Machine-learning estimates, not calculations

We ran ML-estimated r²SCAN on Li migration by the vacancy mechanism in SiC [P63mc] (4H, on C's site, paired with a vacancy of C, charge -3) and found that its migration barrier is 3.94 eV.